Estimated by a model fitted to DFT

## MgO (space group Fm-3m), S on O's site next to interstitial vanadium (V, which isn't a vacancy)
ML-estimated HSE results
remark: shallow levels aren't counted
transition level above valence band (+2/+1): 3.93 eV

## rutile GeO₂, cobalt hopping between interstitial positions, +1 charge state
estimated r²SCAN results
migration barrier: 0.49 eV

## InP, indium-site boron paired with copper at an interstitial site (B_In–Cuᵢ)
ML-estimated HSE results
binding energy (positive if they attract) (Fermi level at mid-gap): 0.19 eV

## o-HfO₂ (space group #29), oxygen-site silicon paired with a missing hafnium atom (Si_O–V_Hf)
ML-estimated HSE results
remark: shallow levels aren't counted
transition level above valence band (-2/-4): 4.1 eV

## α-Al₂O₃, oxygen-site fluorine paired with sodium at an interstitial site (F_O–Naᵢ)
estimated HSE results
binding energy (positive if they attract) (F_O(+1) + Na_i(+1) → F_O–Na_i(+2)): -0.39 eV

## rhombohedral LiTaO₃, manganese hopping between interstitial positions, +2 charge state
ML-HSE results
migration barrier: 1.48 eV

## beta-Ga2O3 (space group C2/m), F on O's site next to Mo on Ga's site
estimated HSE results
binding energy (positive if they attract) (F_O(+1) + Mo_Ga(0) → F_O–Mo_Ga(+1)): 0.07 eV

## bixbyite Sc₂O₃, vacancy-mediated tungsten diffusion on the scandium sublattice, -2 charge state
ML-r²SCAN results
migration barrier: 3.05 eV

## AlAs, strontium hopping between interstitial positions, +2 charge state
ML-predicted r²SCAN results
migration barrier: 1.61 eV

## 4H-SiC, silicon-site gallium paired with beryllium at an interstitial site (Ga_Si–Beᵢ)
ML-HSE results
binding energy (positive if they attract) (Fermi level at the valence band's top): 1.33 eV

## fluorite CaF₂, calcium-site niobium paired with calcium-site rhenium (Nb_Ca–Re_Ca)
ML-estimated HSE results
remark: shallow levels aren't counted
transition level above valence band (0/-1): 7.95 eV

## h-boron nitride (space group P63/mmc), Zn incorporated on the B sublattice adjacent to Nb incorporated on the B sublattice
ML-estimated HSE results
remark: shallow levels aren't counted
transition level above valence band (0/-1): 3.69 eV